ML estimates for known or invented materials (not first-principles results).

[ML-r²SCAN] Nd3SbO3 (C2/m): effective mass of electrons = 2.14 m_0
[ML-r2SCAN+rVV10] C10H6Cu3N16O4 (P2_1/c): effective mass of electrons = 18.2 m_0
[ML-r²SCAN] Ag2Ga2TeS3 (C2): effective mass of electrons = 0.163 m_0
[ML-r2SCAN+rVV10] Mg2HfSe4 (P4_122): effective mass of electrons = 0.57 m_0
[ML-r²SCAN] SrCaGa2Cu2F12 (P-1): effective mass of electrons = 0.61 m_0
[ML-r2SCAN+rVV10] C7H2AgI3O2 (P2_1/c): effective mass of electrons = 2.9 m_0
[ML-r2SCAN+U+rVV10] Sn3OF11 (P2_1): effective mass of electrons = 0.74 m_0
[ML-r2SCAN+rVV10] Sc9SbIrRh3S22 (Fdd2): effective mass of electrons = 1.55 m_0
[ML-r2SCAN+U] Cr2Ru2O11 (R-3m): effective mass of electrons = 2.48 m_0
[ML-r²SCAN] BaSr3Si4O12 (Pm): effective mass of electrons = 0.49 m_0
[ML-r²SCAN] Tl2BiInS4 (C2/m): effective mass of electrons = 0.265 m_0
[ML-r²SCAN] LiCa3TcO6 (R-3c): effective mass of electrons = 4.4 m_0
[ML-r2SCAN+U] Li2PuF6 (P-31m): effective mass of electrons = 36 m_0
[ML-r2SCAN+rVV10] C10H18BF3NO3PS (P-1): effective mass of electrons = 9.5 m_0
[ML-r2SCAN+rVV10] C11H9Cl2NO6 (P-1): effective mass of electrons = 8.2 m_0
[ML-r²SCAN] TlNi2S3 (P-3m1): effective mass of electrons = 0.51 m_0